1. ScFe2Al10 (Cmcm): ML-DFT (r2SCAN) smallest eigenvalue of the unscreened plasma frequency tensor 1.7 eV